LaUSe2 (lanthanum uranium selenide) (R-3m) | ML-DFT (r2SCAN) | predicted VBM–CBM gap: 0.0 eV
UB2 (uranium diboride) (P6/mmm) | ML-r2SCAN, quasi-harmonic to first order | r2SCAN-calculated average linear thermal expansivity at T = 300 K: 5 ×10⁻⁶ K⁻¹
Eu2SiO4(MnO3) (P-1) | ML-hybrid DFT (HSE06) | predicted VBM–CBM gap: 1.6 eV
TiSn2O4 (titanium tin oxide) (P4_2/mbc), In_Sn | ML-hybrid DFT (HSE06) (remark: further charges may be stable) | (+1/0) donor level above the valence band: 0.7 eV
intermetallic CsAlBi (P4/nmm) | ML-DFT (r2SCAN) | bulk elastic modulus: 13 GPa
Sr3Pd2Ge4 (strontium palladium germanide) (Fm-3m) | ML-DFT (r2SCAN) | intraband plasma frequency: 3.0 eV
Cu16GeMo7O32 (P1) | ML-DFT (r2SCAN) | predicted VBM–CBM gap: 0.8 eV
ZnHf2Zr3Ta2O16 (P1) | ML-DFT (r2SCAN) | ΔE_f: -3.4 eV per atom